ML estimates for materials that may not exist (not simulated directly).

crystal	space group	system	functional	remark	formation energy with Fermi level at valence band top (charge 0) [eV]
MoTe₂	P6₃/mmc	substitutional oxygen on the tellurium site, at the chemical potential limit most favorable to the defect	ML-r²SCAN+rVV10 with HSE06 band edges	further charges may be stable	0.94
Ga2NP	R3m	interstitial P, in the growth that favours it most	ML-r²SCAN with HSE06 band edges	further charges may be stable	4.56
SrLaAgSe₂S	Cmcm	substitutional europium on the lanthanum site, at the chemical potential limit most favorable to the defect	ML-r²SCAN+rVV10 with HSE06 band edges	further charges may be stable	0.34
PtS2	R-3m	Se on S's site, in the growth that favours it most	ML-r²SCAN+rVV10 with HSE06 band edges	further charges may be stable	0.05
Eu₂O₃	R3̄c	substitutional gadolinium on the europium site, at the chemical potential limit most favorable to the defect	ML-r²SCAN with HSE06 band edges	further charges may be stable	0.33
CdZn₂S₃	Imm2	interstitial sulfur, at the chemical potential limit most favorable to the defect	ML-r²SCAN+rVV10 with HSE06 band edges	further charges may be stable	1.87
Mg2HgCdS4	I-42m	Li on Hg's site, in the growth that favours it most	ML-r²SCAN with HSE06 band edges	further charges may be stable	1.10
SiSe₂	P2₁/c	substitutional arsenic on the selenium site, at the chemical potential limit most favorable to the defect	ML-r²SCAN+rVV10 with HSE06 band edges	further charges may be stable	1.01
BaInGaF₆	P3m1	substitutional chlorine on the fluorine site, at the chemical potential limit most favorable to the defect	ML-r²SCAN with HSE06 band edges	further charges may be stable	1.20
Ca₂P₂Se₆	R3̄	substitutional barium on the calcium site, at the chemical potential limit most favorable to the defect	ML-r²SCAN+rVV10 with HSE06 band edges	further charges may be stable	0.35
K₁₀Ga₅Cu₃Ag₂S₁₅	C2/m	substitutional selenium on the sulfur site, at the chemical potential limit most favorable to the defect	ML-r²SCAN+rVV10 with HSE06 band edges	further charges may be stable	0.12
CsTmS₂	R3̄m	substitutional fluorine on the sulfur site, at the chemical potential limit most favorable to the defect	ML-r²SCAN+rVV10 with HSE06 band edges	further charges may be stable	1.19